Surrogate-model predictions

Calculations on a ZrSi$_{2}$(001)/hexagonal La(0001) stack with ML-estimated r2SCAN+rVV10 yield a work of separation per unit area of 2.6 J/m². Calculations on a Fe$_{2}$B(101)/TiSi$_{2}$(010) (Fddd) stack with ML-estimated r2SCAN+rVV10 yield a work of separation per unit area of 3.3 J/m². Calculations on a Cs(110)/Mo$_{5}$Si$_{3}$(101) stack with ML-estimated r2SCAN+rVV10 yield a work of separation per unit area of 1 J/m². With ML-estimated r2SCAN+rVV10, we obtain for a SrAg$_{5}$(0001)/Ni$_{3}$S$_{2}$(10$\bar{1}$1) stack a work of separation per unit area of 1.6 J/m².